Neural-network predictions for materials that may not exist (not simulated directly).

| Crystal | Space group | Functional | Result |
|---|---|---|---|
| tetragonal Nb₃Mg₂La₃O₁₄ | P4̄ | ML-r2SCAN shifted to the HSE06 gap | refractive index at 589 nm 2.1 |
| monoclinic BiRuF₅ | P2 | ML-r2SCAN+rVV10 | vibrational free energy (200 K) 26 meV/atom |